Source of all values: a machine-learned model estimating the named method's output, not calculations or measurements. Some random noise has been added.

Evaluating the attachment energy (one extra neutral interstitial joining a neutral cluster, positive if bound) for the defect in Ge made by adding interstitial Li to the Te2V complex with ML-predicted HSE06 gives 1.6 eV.
For an extra C atom between lattice sites trapped by a single BeV defect in germanium (remark: all defects neutral), the incremental interstitial binding energy at the ML-predicted HSE06 level of theory is about 4.8 eV.
As for Pd at a site normally held by Si and Mg occupying one Ge site side by side in SiGe, ordered as zinc blende (the real alloy is random), the binding energy (energy released when two neutral defects form a neutral pair) with ML-predicted HSE06 comes out at 1.27 eV.
If ML-predicted HSE06 is used for the nearest-neighbour pair of In substituting for Ge and substitutional Na on the Ge site in germanium, the resulting neutral-state binding energy is about 0.7 eV.
The value we adopt for the ML-predicted HSE06 pairwise binding energy of an interstitial Li atom and Pt at an interstitial site in adjacent positions in the Ge lattice (remark: all defects neutral) is 1.0 eV.
Going by ML-predicted HSE06, the defect-defect binding energy for Zr on the Ge sublattice as a nearest neighbour of interstitial Mn in Ge (remark: all defects neutral) should be 1.96 eV.
At the ML-predicted HSE06 level, the binding energy of the added interstitial for a vacancy with three N on neighbouring lattice sites in Si (Fd-3m) with the Ni_i defect attached (remark: all defects neutral) is about 1.8 eV.
For Ge (Fd-3m) with interstitial Ti sitting right next to Y occupying one Ge site, the ML-predicted HSE06 binding energy (drop in energy from two distant neutral defects to one neutral pair) is about 1.8 eV.
For interstitial vanadium next to substitutional Ta on the Ge site in germanium, the neutral-pair binding energy expected from ML-predicted HSE06 is about 1.8 eV.
Result for the nearest-neighbour pair of a substitutional Cd atom and a substitutional Ta atom in germanium (remark: all defects neutral), ML-predicted HSE06 level, binding energy: 1.4 eV.
Modelling the nearest-neighbour pair of the Pd-on-Ge substitution and Na at an interstitial site in SiGe (F-43m) with ML-predicted HSE06, one finds that the pair binding energy (energy of the isolated neutral defects minus that of the neutral pair) is 2.03 eV.
Based on ML-predicted HSE06, the neutral complex binding energy for a vacant Si site and a single Fe atom replacing Si on neighbouring sites in SiGe, ordered as zinc blende (the real alloy is random) is estimated at 0.9 eV.
In the ML-predicted HSE06 description of germanium containing O at an interstitial site attached to the vacancy-dopant cluster Si3V, the trapping energy (energy released when the neutral cluster binds one more neutral interstitial) is about 3.35 eV.
Our ML-predicted HSE06 estimate of the stepwise interstitial binding energy for one Au atom in an interstitial position added to a vacant site bordered by two C in substitutional positions in Si (Fd-3m) (remark: all defects neutral) is about 4.9 eV.
For a vacancy whose nearest neighbours include three N in Ge (Fd-3m) after capturing interstitial Fe (remark: all defects neutral), we find the ML-predicted HSE06 binding energy of the added interstitial to be 1.8 eV.
The trap binding energy (last interstitial only, all species neutral, positive if trapped) obtained with ML-predicted HSE06 for the complex formed when Zn at an interstitial site joins a vacancy decorated with four C on adjacent substitutional sites in germanium is about 4.3 eV.
We report the ML-predicted HSE06 defect-defect binding energy for the O interstitial as a nearest neighbour of H occupying one Ge site in SiGe, ordered as zinc blende (the real alloy is random) (remark: all defects neutral) as 2.3 eV.
In ML-predicted HSE06, the capture energy (drop in energy on adding one neutral interstitial to the neutral cluster) associated with a monovacancy with two Se substituted in its first shell in silicon after capturing the Li_i defect is 1.7 eV.
